{"formula": "GeS monolayer/Mo (111) interface", "xc": "ML-r²SCAN+rVV10", "unrelaxed interfacial cleavage energy [J m⁻²]": 4.55}
{"formula": "glassy silicon strontium aluminum oxynitride (Sr/(Si+Sr+Al) = 0.28, Al/(Si+Sr+Al) = 0.13, N/(N+O) = 0.27)", "xc": "ML-hybrid DFT (HSE06)", "remark": "a learned potential made the glass", "estimated E_g including tail states [eV]": 4.32}
{"formula": "AlGaAs (Al content 31.25%)/In₀.₂₅Al₀.₇₅As₀.₆₂₅Sb₀.₃₇₅ on InAs(001)", "xc": "ML-HSE06+SOC", "remark": "this method failed a lab check", "conduction band lineup (second layer measured from the first layer) [eV]": 0.63}
{"formula": "triclinic CsSrRhF₆", "sg": "P1, no. 1", "xc": "ML-hybrid DFT (HSE06)", "estimated energy gap [eV]": 4.15}
{"formula": "Sc6MgSb2", "sg": "P-62m", "xc": "ML-DFT (r2SCAN)", "estimated energy gap [eV]": 0.00}
{"formula": "tetragonal Bi₁₅FeV₁₆O₆₄", "sg": "I4̄m2, no. 119", "xc": "ML-DFT (r2SCAN)", "static relative permittivity": 40.9}
{"formula": "tetragonal CuAuGeSe₃", "sg": "P4̄, no. 81", "case": "(1 0 2)-oriented surface", "xc": "ML-DFT (r2SCAN)", "vacuum work function [eV]": 5.37}
{"formula": "GeSn (Sn content 3.125%)/SiGe (Ge content 53.125%) on InP(001)", "xc": "ML-HSE06+SOC", "remark": "this method failed a lab check", "conduction band lineup (second layer measured from the first layer) [eV]": -0.05}